Machine-learning estimates, not calculations

Within ML-r2SCAN+rVV10, L21 Co2FeAl (110) on a fcc Rh (111) substrate is found to have a work of interfacial separation of 4.8 J/m2.

orthorhombic CaAg (010) on an orthorhombic K2S3 (110) substrate was studied in ML-r2SCAN+rVV10 (remark: this method failed a lab check: work of separation), where its work of interfacial separation equals 1.1 J/m2.

Within ML-r2SCAN+rVV10, Pnma YScO3(100) on P21/c LaTaO4(001) is found to have a work of interfacial separation of 1.6 J/m2.

Pm-3m CuAu3(110) on P63/mmc Ti(10-11) was studied in ML-r2SCAN+rVV10, where its work of interfacial separation equals 4.2 J/m2.

fluorite-type NiSi2 (110) on a bcc Cs (110) substrate was studied in ML-r2SCAN+rVV10, where its work of interfacial separation equals 0.9 J/m2.

Within ML-r2SCAN+rVV10, hexagonal Ru7B3 (0001) on a fcc Al (111) substrate is found to have a work of interfacial separation of 5 J/m2.

MoSi2-type TaNi2 (110) on a cubic GaAs (111)A substrate was studied in ML-r2SCAN+rVV10 (remark: this method failed a lab check: work of separation), where its work of interfacial separation equals 2.8 J/m2.

rhombohedral KLaO2 (0001) on an orthorhombic GeS (100) substrate was studied in ML-r2SCAN+rVV10, where its work of interfacial separation equals 0.2 J/m2.

P63/mmc Nb4AlC3(0001) on Im-3m Ta(100) was studied in ML-r2SCAN+rVV10, where its work of interfacial separation equals 4.1 J/m2.

Within ML-r2SCAN+rVV10, hexagonal HfB2 (10-11) on a cubic HoTe (100) substrate is found to have a work of interfacial separation of 1.7 J/m2.

Within ML-r2SCAN+rVV10, hcp Er (0001) on a trigonal La2O2Se (0001) substrate (remark: this method failed a lab check: work of separation) is found to have a work of interfacial separation of 1.7 J/m2.

Pm-3m TbHg(110) on P-3m1 NiTe2(0001) was studied in ML-r2SCAN+rVV10, where its work of interfacial separation equals 1.8 J/m2.

cubic NiAl (110) on a tetragonal Ta2Se (001) substrate was studied in ML-r2SCAN+rVV10, where its work of interfacial separation equals 0.6 J/m2.

fcc Co (111) on a tetragonal ZnF2 (101) substrate was studied in ML-r2SCAN+rVV10 (remark: this method failed a lab check: work of separation), where its work of interfacial separation equals 0.9 J/m2.

Pd (111) on top of TaN-ended ε-TaN-structured TaN (0001) was studied in ML-r2SCAN+rVV10 (remark: this method has passed no lab check, and failed one on pairs that react), where its work of separation (WoS) equals 2.5 J/m2.

Fm-3m Ir2P(111) on C2/c LaNbO4(22-1) was studied in ML-r2SCAN+rVV10 (remark: this method failed a lab check: work of separation), where its work of interfacial separation equals 1.1 J/m2.

Fm-3m Pb(100) on P63/mmc Zr2InN(10-10) was studied in ML-r2SCAN+rVV10, where its work of interfacial separation equals 1.3 J/m2.

P213 CoSi(110) on P63/mmc AlTi4N3(0001) was studied in ML-r2SCAN+rVV10, where its work of interfacial separation equals 4.3 J/m2.

Zr (0001) on top of Ta2C (01−12) was studied in ML-r2SCAN+rVV10 (remark: this method has passed no lab check, and failed one on pairs that react), where its work of separation (WoS) equals 4 J/m2.

Within ML-r2SCAN+rVV10, cubic AgCl (110) on a cubic BeS (110) substrate is found to have a work of interfacial separation of 0.6 J/m2.

orthorhombic Ca3SiO (100) on a tetragonal MnF2 (100) substrate was studied in ML-r2SCAN+rVV10, where its work of interfacial separation equals 1.7 J/m2.

Within ML-r2SCAN+rVV10, orthorhombic IrSi (010) on a bcc Nb (110) substrate is found to have a work of interfacial separation of 4.7 J/m2.

Within ML-r2SCAN+rVV10, Cmcm CaAg(010) on P63/mcm Sc5Ge3(0001) is found to have a work of interfacial separation of 1.5 J/m2.

Within ML-r2SCAN+rVV10, K (110) on top of tetragonal zirconia-structured HfO2 (001) (remark: this method failed a lab check: a work of adhesion's change between two substrates) is found to have a work of separation (WoS) of 0.8 J/m2.

Within ML-r2SCAN+rVV10, orthorhombic Ir3Si4 (100) on a δ-Ni2Si (101) substrate is found to have a work of interfacial separation of 3.5 J/m2.

orthorhombic Zr3AlN (001) on a cubic LaMg (110) substrate was studied in ML-r2SCAN+rVV10, where its work of interfacial separation equals 2.1 J/m2.

corundum-type Mg4Nb2O9 (0001) on a trigonal Ag2BaS2 (0001) substrate was studied in ML-r2SCAN+rVV10, where its work of interfacial separation equals 0.9 J/m2.

Within ML-r2SCAN+rVV10, monoclinic CuAl (10-1) on a cubic TbHg (110) substrate is found to have a work of interfacial separation of 2.3 J/m2.

fcc Al (111) on a cubic Ca (110) substrate was studied in ML-r2SCAN+rVV10, where its work of interfacial separation equals 1.4 J/m2.

tetragonal FePt (001) on a hexagonal Ti2GaC (0001) substrate was studied in ML-r2SCAN+rVV10, where its work of interfacial separation equals 5.3 J/m2.

AgMg (110) on top of BaSO4 (100) was studied in ML-r2SCAN+rVV10 (remark: this method failed a lab check: a work of adhesion's change between two substrates), where its work of separation (WoS) equals 0.6 J/m2.

Within ML-r2SCAN+rVV10, P63/mmc Ta4AlC3(0001) on Fdd2 PtF4(010) (remark: this method failed a lab check: work of separation) is found to have a work of interfacial separation of 5.7 J/m2.